RbLiSnO2 [R-3m] by ML-r2SCAN+rVV10 => effective hole mass 0.9 m_e
Ra3B2N4 [P212121], temperature: 300 K by ML-DFT-r2SCAN => isotopically pure lattice thermal conductivity 0.8 W/m·K
Gd3Zr2(110) slab [Fm-3m] by ML-DFT-r2SCAN => work function φ 3.3 eV
ordered Cs0.5Li1.5Te [C2/m] by ML-DFT-r2SCAN => high-frequency dielectric constant ε_∞ (r2SCAN) 4.2
amorphous As69La31 oxide by ML-DFT-r2SCAN (remark: a learned potential made the glass) => formation energy E_f -2.4 eV/atom
C4H12F2Ga2N2O8Ta2 [P-1] by ML-r2SCAN+rVV10 => electron effective mass m* 9 m_e
Ca3Al3N5 [P-1] by ML-DFT-HSE06 => clamped-ion dielectric permittivity ε(∞) 4.5
Ba3Te2F2 [C2/m] by ML-DFT-HSE06 => predicted VBM–CBM gap 2.6 eV